Estimated by a model fitted to DFT

tetragonal zirconia, Mn_i diffusion, q=0 by ML-DFT-r2SCAN => migration barrier 1.21 eV
β-gallium oxide, (C_O + Nb_Ga) complex by ML-DFT-HSE06 (remark: shallow levels aren't counted) => (0/+) defect level above the top of the valence band 2.6 eV
Si2N2O [Cmc21], C on Si's site next to Nb on Si's site by ML-predicted DFT-HSE06 (remark: shallow levels aren't counted) => (0/+) defect level above the top of the valence band 3.16 eV
ordered Hf0.5Zr0.5O2 [Pc, #7], (Ca_Hf + Ta_Hf) complex, ordered mixed crystal by ML-predicted DFT-HSE06 (remark: shallow levels aren't counted) => (3−/2−) defect level above the top of the valence band 5.37 eV
C-type scandium oxide, (Si_Sc + Ti_Sc) complex by ML-DFT-HSE06 => binding energy (positive means attraction) for neutral defects 0.76 eV
wurtzite GaN [P63mc], In on Ga's site next to Lu on Ga's site by ML-DFT-HSE06 => binding energy (positive means attraction) for neutral defects -0.04 eV
corundum (alumina), (Ag_Al + Sc_Al) complex by ML-predicted DFT-HSE06 => binding energy (positive means attraction) for (Ag_Al–Sc_Al)^•• formed from Ag_Al^• + Sc_Al^• 0.18 eV
silicon-I, (Fe_i + Li_i) complex by ML-DFT-HSE06 => binding energy (positive means attraction) for neutral defects 0.17 eV
wurtzite zinc oxide, (Cu_Zn + Cu_Zn) complex by ML-predicted DFT-HSE06 => binding energy (positive means attraction) for neutral defects 0.19 eV
zincblende indium phosphide [F-43m, #216], (Be_In + Co_i) complex by estimated DFT-HSE06 (remark: shallow levels aren't counted) => (0/+) defect level above the top of the valence band 0.69 eV
monoclinic HfO2 [P21/c], K on Hf's site next to P on O's site by estimated DFT-HSE06 => binding energy (positive means attraction) for (K_Hf–P_O)^•• formed from K_Hf′′′ + P_O^••••• 4.73 eV
InGaZnO4 [P2/m], B on In's site next to Re on Ga's site, an ordered alloy by ML-predicted DFT-HSE06 => binding energy (positive means attraction) for neutral defects 0.33 eV
4H-silicon carbide, (W_C + Si_i) complex by ML-estimated DFT-HSE06 => binding energy (positive means attraction) for n-type limit, EF = Ec 2.1 eV
α-quartz SiO2 [P3221], C on O's site next to Lu on Si's site by estimated DFT-HSE06 => binding energy (positive means attraction) for (C_O–Lu_Si)^× formed from C_O^× + Lu_Si^× 2.65 eV
HfSiO4 [I41/amd], Ag migration by the interstitial mechanism, zircon-type, charge +2 by estimated DFT-HSE06 => migration barrier 0.3 eV
anatase titanium dioxide, (Cl_i + F_i) complex by surrogate DFT-HSE06 => binding energy (positive means attraction) for (Cl_i–F_i)^• formed from Cl_i^• + F_i^× 0.35 eV
zinc-blende GaP [F-43m], Si on Ga's site next to interstitial Mn by ML-DFT-HSE06 => binding energy (positive means attraction) for neutral defects 0.6 eV
zinc-blende AlAs [F-43m], Li on Al's site next to Mg on Al's site by ML-predicted DFT-HSE06 => binding energy (positive means attraction) for (Li_Al–Mg_Al)′′′ formed from Li_Al′′ + Mg_Al′ -0.73 eV
h-BN [P63/mmc], Si on B's site next to interstitial Co by estimated DFT-HSE06 => binding energy (positive means attraction) for p-type limit, EF = Ev -1.77 eV
molybdenite (molybdenum disulfide) [P63/mmc, #194], (As_Mo + Sc_Mo) complex by surrogate DFT-HSE06 (remark: shallow levels aren't counted) => (2−/−) defect level above the top of the valence band 0.84 eV
bulk 2H-tungsten diselenide, Lu_i diffusion, q=+1 by estimated DFT-r2SCAN => migration barrier 1.65 eV
rhombohedral perovskite lanthanum aluminate, (Ta_La + Ni_i) complex by ML-estimated DFT-HSE06 => binding energy (positive means attraction) for neutral defects 1.03 eV
alpha-germanium, (N_Ge + O_Ge) complex by ML-DFT-HSE06 (remark: shallow levels aren't counted) => (−/0) defect level above the top of the valence band 0.68 eV
magnesium oxide (MgO) [Fm-3m, #225], (Be_Mg + Te_O) complex by ML-predicted DFT-HSE06 => binding energy (positive means attraction) for (Be_Mg–Te_O)^• formed from Be_Mg^× + Te_O^• 1.66 eV
fcc iridium, H–vacancy pair moving on the Ir sublattice by ML-DFT-r2SCAN => migration barrier 1.04 eV
zincblende gallium arsenide, Si_i diffusion, q=+1 by ML-predicted DFT-r2SCAN => migration barrier 0.82 eV
tungstenite (tungsten disulfide) [P63/mmc, #194], (Ag_W + Na_i) complex by estimated DFT-HSE06 (remark: shallow levels aren't counted) => (−/0) defect level above the top of the valence band 0.44 eV
wurtzite aluminum nitride, (As_N + I_N) complex by ML-DFT-HSE06 (remark: shallow levels aren't counted) => (3+/4+) defect level above the top of the valence band 0.03 eV
zinc-blende SiGe [F-43m], C on Si's site next to Cd on Ge's site, an ordered alloy by estimated DFT-HSE06 (remark: shallow levels aren't counted) => (2−/−) defect level above the top of the valence band 0.54 eV
argutite (germanium dioxide), (As_O + In_Ge) complex by surrogate DFT-HSE06 (remark: shallow levels aren't counted) => (0/2+) defect level above the top of the valence band 1.75 eV
tetragonal rutile tin dioxide, (As_O + V_O) complex by ML-predicted DFT-HSE06 => binding energy (positive means attraction) for (As_O–V_O)^••••••• formed from As_O^••••• + V_O^•• -2.23 eV